ML-r²SCAN+rVV10 with HSE06 band edges gives R-3m Sr3V2O8(0001)/Pnma YF3(111) a VBM of Sr3V2O8 relative to YF3 of 3.07 eV. ML-r²SCAN+rVV10 with HSE06 band edges predicts that Fd-3m MgSc2S4(100)/P63/mmc BN(0001) has a VBM of MgSc2S4 relative to BN of -0.61 eV. ML-r²SCAN+rVV10 with HSE06 band edges gives Pm-3m BaZrO3(110)/Fm-3m BaTe(100) a VBM of BaZrO3 relative to BaTe of -2.40 eV. ML-r²SCAN+rVV10 with HSE06 band edges predicts that R-3m B(11-20)/P4/nmm LaOBr(001) has a VBM of B relative to LaOBr of 3.87 eV. ML-r²SCAN+rVV10 with HSE06 band edges predicts that I4/m Ga2Te5(101)/Pnnm RuSb2(010) has a VBM of Ga2Te5 relative to RuSb2 of -0.07 eV. ML-r²SCAN+rVV10 with HSE06 band edges predicts that P63mc ZnO(0001)A/Cmcm AgCuS(010) has a VBM of ZnO relative to AgCuS of -1.85 eV. ML-r²SCAN+rVV10 with HSE06 band edges predicts that F-43m SiGe(110)/I4/mmm Ca4P2O(001) has a VBM of SiGe relative to Ca4P2O of 1.10 eV. ML-r²SCAN+rVV10 with HSE06 band edges predicts that Fm-3m LiCl(100)/Fm-3m KF(100) has a VBM of LiCl relative to KF of 1.41 eV.